Compound, Theory, Remark, Result
amorphous 46.7GeO₂–23.9TiO₂–20.7SiO₂–8.7Ta₂O₅ (mol%), ML-r2SCAN with HSE06's shift, a learned potential made the glass; this method failed a lab check, estimated Tauc bandgap Eg 4.78 eV
interface of β-Al₀.₇₅In₀.₂₅GaO₃ with β-Al₀.₅In₀.₂₅Ga₁.₂₅O₃ on a (010) β-Ga₂O₃ substrate, an ML model of a dielectric-dependent hybrid with spin–orbit coupling, this method failed a lab check, CBO (β-Al₀.₅In₀.₂₅Ga₁.₂₅O₃ relative to β-Al₀.₇₅In₀.₂₅GaO₃) -0.29 eV
interface of InGaSb (In fraction 0.3125) with InAlSb (In fraction 0.25) on a (110) GaSb substrate, ML-HSE06 with spin–orbit coupling, this method failed a lab check, CBO (In₀.₂₅Al₀.₇₅Sb relative to In₀.₃₁₂₅Ga₀.₆₈₇₅Sb) 0.45 eV
amorphous Ga₂₂Zn₆Te₇₂, ML-r2SCAN+rVV10, a learned potential made the glass, density 5.44 g cm⁻³